# Approximate values from a learned model (not first-principles results)

Calculations on the β-(Al0.25Ga0.75)2O3/β-(Al0.75In0.25)2O3 interface on β-Lu2O3(−201) with an ML model of a dielectric-dependent hybrid+SOC (remark: this method failed a lab check) yield a CBO (β-Al1.5In0.5O3 relative to β-Al0.5Ga1.5O3) of 0.69 eV.
With an ML model of the study of a defect (r2SCAN, against HSE06's band edges), we obtain for an interstitial silver atom (Ag_i) in Zn3Mo2O9 in P2_1/m (remark: further charges may be stable) an E_form (mid-gap Fermi level, growth conditions favoring the defect) of 0.98 eV.